Compound & Space group & Method & Valence-band hole effective mass [m₀] \\
\hline
PbFe(SO₄)₂ & C2/m & ML-r2SCAN+U & 21.4 \\